# Surrogate-model predictions for possibly hypothetical materials

We ran ML-r²SCAN on N8 Th3 Ti1 V4 in P63/m, no. 176 and found that its rigidity modulus is 113 GPa.